Neural-network predictions for real and hypothetical materials

With ML-r2SCAN+rVV10, we obtain for Bi₃Zn₂Ba₂ (Cmcm, no. 63) a K0 of 38 GPa.
With an ML model of the study of a defect (r2SCAN, against HSE06's band edges), we obtain for Al on Ti's site in BaTi5O11 (P21/c) (remark: further charges may be stable) a defect formation enthalpy at mid-gap EF under the growth conditions most favourable to the defect of 0.5 eV.